At the ML-r2SCAN+rVV10 with HSE06 band edges level, Co(0001) on SiC(11−20) (4H structure) shows an electron injection barrier of 1.49 eV.

According to ML-r2SCAN+rVV10 with HSE06 band edges, Ni(001) on Li2CO3(001) (zabuyelite structure) has an electron injection barrier of 3.75 eV.

At the ML-r2SCAN+rVV10 with HSE06 band edges level, a Sb(0001) coating on Sn-terminated CaSnO$_{3}$(010) shows an electron injection barrier of 1.44 eV.

At the ML-r2SCAN+rVV10 with HSE06 band edges level, a Ga(010) coating on β-gallia-structured Al$_{2}$O$_{3}$(100) shows an electron injection barrier of 3.32 eV.

At the ML-r2SCAN+rVV10 with HSE06 band edges level, a Co(0001) coating on NaTaO$_{3}$(010) shows an electron injection barrier of 0.40 eV.

According to ML-r2SCAN+rVV10 with HSE06 band edges, a Pt(001) coating on Y$_{2}$O$_{3}$(110) has an electron injection barrier of 2.96 eV.

According to ML-r2SCAN+rVV10 with HSE06 band edges, a Zn(0001) coating on Li$_{2}$CO$_{3}$(001) has an electron injection barrier of 3.57 eV.

According to ML-r2SCAN+rVV10 with HSE06 band edges, Re(0001) on Y2Si2O7(110) (thortveitite structure) has an electron injection barrier of 2.33 eV.

According to ML-r2SCAN+rVV10 with HSE06 band edges, Cu(111) on LaPO4(001) (monazite structure) has an electron injection barrier of 3.26 eV.

According to ML-r2SCAN+rVV10 with HSE06 band edges, an AgMg(110) coating on WO$_{3}$(001) has an electron injection barrier of 0.10 eV.

According to ML-r2SCAN+rVV10 with HSE06 band edges, a TiAl(101) coating on α-cristobalite-structured SiO$_{2}$(101) has an electron injection barrier of 3.28 eV.

According to ML-r2SCAN+rVV10 with HSE06 band edges, an Ir(001) coating on Li$_{2}$SiO$_{3}$(100) has an electron injection barrier of 3.63 eV.